Formula; Symmetry; System; Method; Result
FInI4; I-4; -; ML-r²SCAN shifted to the HSE06 gap + SOC; RI at 589 nm (polarization ⊥ c) 2.43
Hf2Cu11S3O20; C2/m; at 300 K; ML-r2SCAN; median heat-carrier lifetime 3.59 ps